{"formula": "Na2P2S6", "sg": "Fmmm", "case": "at 300 K", "xc": "ML-r2SCAN+rVV10", "lattice contribution to thermal conductivity in the isotopically pure limit [W m⁻¹ K⁻¹]": 0.8}
{"formula": "rhombohedral Ba2Ca(BS3)2", "sg": "#166", "case": "T/K = 300", "xc": "ML-r²SCAN", "lattice contribution to thermal conductivity in the isotopically pure limit [W m⁻¹ K⁻¹]": 1.0}
{"formula": "orthorhombic Rb2LiNbO4", "sg": "#36", "case": "temperature: 300", "xc": "ML-r²SCAN", "isotopically pure average lattice thermal conductivity at 300 K (r2SCAN, BTE) [W m⁻¹ K⁻¹]": 0.8}
{"formula": "triclinic ordered In1.25Al0.75O3", "sg": "#1", "case": "temperature: 300", "xc": "ML-r²SCAN", "isotopically pure average lattice thermal conductivity at 300 K (r2SCAN, BTE) [W m⁻¹ K⁻¹]": 8}
{"formula": "orthorhombic Cs2CoO3", "sg": "#64", "case": "T/K = 300", "xc": "ML-r2SCAN+U", "lattice contribution to thermal conductivity in the isotopically pure limit [W m⁻¹ K⁻¹]": 1.2}
{"formula": "orthorhombic Cs2Li2La4Te7O", "sg": "#62", "case": "temperature: 300", "xc": "ML-r2SCAN+rVV10", "isotopically pure average lattice thermal conductivity at 300 K (r2SCAN, BTE) [W m⁻¹ K⁻¹]": 0.8}
{"formula": "monoclinic CaFeO2Br", "sg": "#13", "case": "T/K = 300", "xc": "ML-r2SCAN+U", "lattice contribution to thermal conductivity in the isotopically pure limit [W m⁻¹ K⁻¹]": 3}
{"formula": "trigonal BaBiSbO6", "sg": "#163", "case": "T/K = 300", "xc": "ML-r²SCAN", "lattice contribution to thermal conductivity in the isotopically pure limit [W m⁻¹ K⁻¹]": 5}
{"formula": "triclinic Y2SiO4(CN2)", "sg": "#2", "xc": "ML-r²SCAN", "isotopically pure average lattice thermal conductivity at 300 K (r2SCAN, BTE) [W m⁻¹ K⁻¹]": 3}
{"formula": "Zn3Zr2O7", "sg": "C2221", "case": "temperature: 300", "xc": "ML-r²SCAN", "isotopically pure average lattice thermal conductivity at 300 K (r2SCAN, BTE) [W m⁻¹ K⁻¹]": 4}
{"formula": "triclinic Ga2SiO5", "sg": "#2", "case": "temperature: 300", "xc": "ML-r²SCAN", "isotopically pure average lattice thermal conductivity at 300 K (r2SCAN, BTE) [W m⁻¹ K⁻¹]": 9}
{"formula": "monoclinic Ca2ZnP2", "sg": "#14", "xc": "ML-r²SCAN", "isotopically pure average lattice thermal conductivity at 300 K (r2SCAN, BTE) [W m⁻¹ K⁻¹]": 2.7}
{"formula": "orthorhombic Ba2ThSe4", "sg": "#55", "xc": "ML-r2SCAN+rVV10", "isotopically pure average lattice thermal conductivity at 300 K (r2SCAN, BTE) [W m⁻¹ K⁻¹]": 2.4}
{"formula": "orthorhombic CsHoCdSe3", "sg": "#63", "case": "T/K = 300", "xc": "ML-r2SCAN+rVV10", "lattice contribution to thermal conductivity in the isotopically pure limit [W m⁻¹ K⁻¹]": 1.3}
{"formula": "tetragonal Sn4Bi4P2Pb3S18", "sg": "#128", "case": "T/K = 300", "xc": "ML-r2SCAN+rVV10", "lattice contribution to thermal conductivity in the isotopically pure limit [W m⁻¹ K⁻¹]": 0.5}
{"formula": "K2Li4Pb6W4O21", "sg": "P21/m", "xc": "ML-r²SCAN", "isotopically pure average lattice thermal conductivity at 300 K (r2SCAN, BTE) [W m⁻¹ K⁻¹]": 0.8}